Crystal & Method & Specific interfacial energy [J m-2] \\
\hline
W on AlN(000-1) & ML-r²SCAN & 3.4 \\